Surrogate-model predictions for possibly hypothetical materials (not calculations):

Q: What does ML-DFT (r2SCAN) give for the (40-1) surface of Y2OCl2 [C2/m]?
A: The surface energy per unit area is 0.4 J m-2.

Task: estimate the ML-r²SCAN+rVV10 result for amorphous K51Ti49 oxide (remark: a learned potential made the glass).
Answer: ΔE_form -2.9 eV per atom

Q: What does ML-DFT (r2SCAN) give for orthorhombic BiLaS3(013) [Pnma]?
A: The DFT-r2SCAN adsorption energy of atomic oxygen is 0.9 eV.

Task: estimate the ML-DFT (r2SCAN) result for tetragonal Al2Ru3Te [P4/nmm].
Answer: E_f -0.5 eV per atom

Q: What does ML-DFT (r2SCAN) give for the (11-1) surface of Cu3AgP8 [P1]?
A: The ionization potential is 4.9 eV.

Task: estimate the ML-r²SCAN+rVV10 result for trigonal Ni2HgSe3 [P-3m1].
Answer: E_f -0.3 eV per atom

Task: estimate the ML-r²SCAN+rVV10 with HSE06 band edges result for CoAl(110) on YAlO3(010) (orthorhombic perovskite structure).
Answer: φBn 3.8 eV

Q: What does ML-HSE06+SOC give for the In0.125Al0.3125Ga0.5625As0.375P0.625–InAlP (50% In) heterointerface, pseudomorphic on GaAs(001) (remark: this method failed a lab check)?
A: The valence band step from In0.5Al0.5P to In0.125Al0.3125Ga0.5625As0.375P0.625 is 0.4 eV.

Q: What does ML-DFT (r2SCAN) give for the Ti3Ca/ZrO2 interface (remark: a learned potential made the glass)?
A: The unrelaxed work of adhesion is 3.7 J m-2.

Q: What does ML-r²SCAN+rVV10 with HSE06 band edges give for P-3m1 TiTe2(0001) on I-42m Zr3GeO8(103) (remark: this method failed a lab check)?
A: The φBn is 3.0 eV.

Q: What does ML-hybrid DFT (HSE06) give for orthorhombic RhAg3NaF7(010) [Pnma] (from the bulk band edges)?
A: The ionization potential is 7.2 eV.

Q: What does ML-r²SCAN+rVV10 give for monoclinic Sn3Sc2Te6 [C2/m] (remark: without LO-TO splitting)?
A: The maximum zone-center phonon frequency (no LO-TO splitting) is 205 cm⁻¹.

Q: What does ML-r²SCAN with HSE06's shift give for amorphous Si41Al36Co23 oxynitride with 11% N (remark: a learned potential made the glass; this method failed a lab check)?
A: The estimated Tauc band gap is 4.6 eV.

Q: What does an ML model of a dielectric-dependent hybrid+SOC give for the K0.5Ag0.5Ta0.5Nb0.5O3–LaAl0.25Sc0.75O3 heterointerface, pseudomorphic on SrTiO3(001) (remark: this method failed a lab check)?
A: The valence band step from LaAl0.25Sc0.75O3 to K0.5Ag0.5Ta0.5Nb0.5O3 is 0.3 eV.

Task: estimate the ML-DFT (r2SCAN) result for the MgRh/InGaP2(001) interface.
Answer: interfacial energy σ -0.2 J m-2

Q: What does ML-r²SCAN with HSE06 band edges give for the Mo3P/AlGaN2(0001) interface (remark: this method failed a lab check)?
A: The φBn is 1.5 eV.

Task: estimate the ML-r²SCAN+rVV10 result for the Co(0001)/monolayer ZrS2 contact.
Answer: rigid work of separation 1.4 J m-2

Task: estimate the ML-DFT (r2SCAN) result for Co18Pt6Ga3Si [P-3m1].
Answer: modulus of elasticity in shear 76 GPa

Task: estimate the ML-DFT (r2SCAN) result for Se dissolved in Ir at 850 K.
Answer: intergranular segregation free energy -1.4 eV

Q: What does ML-r²SCAN+rVV10 with HSE06 band edges give for a Si substitutional on Se in monoclinic InSe [C2/m] (in the growth that favours it most) (remark: further charges may be stable)?
A: The defect formation energy E^f for a mid-gap Fermi level is 2.1 eV.

Task: estimate the ML-r²SCAN+rVV10 result for tetragonal Au2BaSb2 [P4/nmm].
Answer: estimated Eg 0.0 eV

Task: estimate the ML-hybrid DFT (HSE06) result for amorphous As0.5Se0.5 (remark: a learned potential made the glass).
Answer: estimated electronic band gap ignoring tail states 2.1 eV

Q: What does ML-hybrid DFT (HSE06) give for an interstitial Cu atom in tetragonal GaSr2SbO6 [I4/m] (remark: further charges may be stable)?
A: The (1+/0) level relative to the valence band maximum is 3.3 eV.

Q: What does ML-DFT (r2SCAN) give for monoclinic Mo2GaCuO8(111) [C2/c]?
A: The ionization potential is 6.0 eV.